Predictions of a model fitted to DFT for possibly hypothetical materials (not first-principles results)

Formula & Symmetry & Method & Interband part of Im ε(ω) at a photon energy of 2 eV \\
\hline
BaZnGe & P63/mmc & ML-DFT-r2SCAN & 12.3 \\
Y2CuGa7 & P4mm & ML-DFT-r2SCAN & 30.0 \\
Cr3B2 & Fmmm & ML-DFT-r2SCAN & 26.4 \\
tetragonal Sr$_5$AgSn$_4$ intermetallic & No. 123 & ML-DFT-r2SCAN & 8.4 \\
Zr2Ir2Ge3 & C2/m & ML-DFT-r2SCAN & 20.7 \\
orthorhombic Ca$_3$Sn$_4$Ag$_4$ intermetallic & No. 71 & ML-DFT-r2SCAN & 16.3 \\
Sr2PdPt & P21/m & ML-DFT-r2SCAN & 12.4 \\
hexagonal TiIr$_6$Ga$_4$ intermetallic & No. 187 & ML-DFT-r2SCAN & 24.9 \\
tetragonal Ag$_6$In$_4$Pt$_6$Sc$_3$W & No. 123 & ML-DFT-r2SCAN & 16.9 \\
orthorhombic EuCaZn intermetallic & No. 62 & ML-DFT-r2SCAN & 10.4 \\
orthorhombic Ti$_3$Zn$_2$Al$_2$ intermetallic & No. 65 & ML-DFT-r2SCAN & 20.4 \\
hexagonal zirconium aluminum boride ZrAlB$_4$ & No. 191 & ML-DFT-r2SCAN & 14.7 \\
tetragonal YAg$_6$Al$_2$ intermetallic & No. 123 & ML-DFT-r2SCAN & 8.8 \\
tetragonal yttrium copper arsenide YCu$_4$As$_2$ & No. 136 & ML-DFT-r2SCAN & 18.9 \\
tetragonal HfIn$_2$Mn$_2$Si$_3$Sr$_4$ & No. 99 & ML-DFT-r2SCAN & 14.9 \\
Sr2Mg2In & C2/c & ML-DFT-r2SCAN & 13.0 \\
Ca3Y2TeP2 & Pm & ML-DFT-r2SCAN & 4.94 \\
C3Co2Au3 & P-62m & ML-DFT-r2SCAN & 19.0 \\
La3CuGa10 & Pmmm & ML-DFT-r2SCAN & 24.9 \\
hexagonal YHg$_2$ intermetallic & No. 189 & ML-DFT-r2SCAN & 21.6 \\
monoclinic In$_{42}$Ga$_{18}$Ni$_{11}$Sn intermetallic & No. 10 & ML-DFT-r2SCAN & 27.8 \\
cubic Pd$_3$Cd intermetallic & No. 221 & ML-DFT-r2SCAN & 17.0 \\
monoclinic Ba$_4$MgNi intermetallic & No. 15 & ML-DFT-r2SCAN & 9.5 \\
cubic scandium zinc carbide Sc$_3$Zn$_3$C & No. 227 & ML-DFT-r2SCAN & 18.4 \\